Approximate values from a learned model for known or invented materials (not simulated directly)

| compound | symmetry | theory | bulk modulus [GPa] |
|---|---|---|---|
| rhombohedral Sc₄RhAg₂ | R3̄m, #166 | ML-r2SCAN meta-GGA | 85 |